SnMgCs2 (Cmcm), Mg vacancy / ML-r2SCAN with HSE06 band edges (remark: further charges may be stable) / transition level above valence band (+1/0): 0.21 eV